{"formula": "BaLaAsO", "sg": "P63mc", "case": "calculated at 300 K", "xc": "ML-DFT-r2SCAN", "four-phonon share of heat-carrying phonon scattering in per cent": 9.7}